- Ti₇HfCa₈O₂₄ (I4mm), neutral O vacancy defect (Vac(O)), O-rich: ML-r²SCAN formation energy 5.20 eV
- amorphous Al49Zr27Ba24 oxide: ML-r²SCAN (remark: a learned potential made the glass) static dielectric constant 12.9
- amorphous Hf91La9 oxide: ML-r2SCAN+rVV10 (remark: a learned potential made the glass) density 9.19 g/cm³
- SnInThSb (P2₁/m): ML-HSE06 predicted band gap 0.00 eV